Rough figures, taken from calculations and perturbed at random.

Note on interstitial Co (Co_i) diffusion in Al2O3 (aluminum(III) oxide) (R-3c, No. 167, corundum, singly positive, unpaired electrons: 2): migration barrier (within the (0 0 1) plane) with approximate r²SCAN is 2.58 eV.
For Co migration by the interstitial mechanism in Si (Fd-3m, diamond-cubic, charge +1, unpaired electrons: 2), approximate r²SCAN gives the migration barrier (in all three dimensions) as 0.50 eV.
For interstitial Zr (Zr_i) diffusion in SiC (carborundum) (F-43m, No. 216, 3C, doubly positive) (remark: If the spin changes on the way, to 2 unpaired electrons, the barrier in r2SCAN could be as low as 1.84 eV), the migration barrier (in all three dimensions) expected from approximate HSE is 1.88 eV.
For Ga-vacancy-assisted migration of Ga-site Zn in GaAs (gallium monoarsenide) (F-43m, No. 216, zinc-blende, net charge -4) (remark: The guest and the vacancy have formal charges of one sign, so they may repel, and be kept together only by the definition), we find the approximate r²SCAN migration barrier (in all three dimensions) to be 1.77 eV.
The approximate HSE functional places the migration barrier (within the (0 0 1) plane) for interstitial Ni (Ni_i) diffusion in BeO (beryllium monoxide) (P6_3mc, No. 186, wurtzite, doubly positive, unpaired electrons: 2) at 1.9 eV.
Modelling interstitial Co (Co_i) diffusion in BeO (beryllium monoxide) (P6_3mc, No. 186, wurtzite, singly positive, unpaired electrons: 2) with approximate r²SCAN, one finds that the migration barrier (within the (0 0 1) plane) is 1.3 eV.
This section concerns interstitial Mg (Mg_i) diffusion in HfO2 (hafnium(IV) oxide) (P2_1/c, No. 14, monoclinic, doubly positive), whose migration barrier (within the (-1 0 2) plane) in approximate HSE is about 2.68 eV.
The approximate r²SCAN value of the migration barrier (along [0 0 1]) for interstitial Cr (Cr_i) diffusion in Si2N2O (disilicon dinitride oxide) (Cmc2_1, No. 36, orthorhombic, singly positive, unpaired electrons: 5) is 0.54 eV.
